Properties predicted by machine learning.

We ran ML-r²SCAN+U+rVV10 on ZnN<sub>2</sub>F<sub>5</sub> in Immm and found that its bulk over shear modulus is 2.14.

We ran ML-r2SCAN meta-GGA on SrYPdSi<sub>3</sub> (strontium yttrium palladium silicide) in Fmmm and found that its bulk over shear modulus is 1.52.

We ran ML-r2SCAN meta-GGA on Sc<sub>4</sub>Fe<sub>3</sub>CoAgGe<sub>2</sub>Pt<sub>5</sub> in R-3m and found that its bulk over shear modulus is 3.32.

When intermetallic AlRuTi<sub>4</sub> in P2<sub>1</sub>/c is calculated with ML-r2SCAN meta-GGA, the bulk over shear modulus is 1.98.

We ran ML-r2SCAN meta-GGA on intermetallic Ag<sub>4</sub>In<sub>3</sub> in I4/mmm and found that its bulk over shear modulus is 4.04.

When intermetallic Ca<sub>3</sub>Rh<sub>4</sub>Sn<sub>4</sub> in Pm-3m is calculated with ML-r2SCAN meta-GGA, the bulk over shear modulus is 2.34.

We ran ML-r²SCAN+U on CoInTeO6 in P312 and found that its bulk over shear modulus is 1.99.

When Y2ZrNi3 in Cmmm is calculated with ML-r2SCAN meta-GGA, the bulk over shear modulus is 2.61.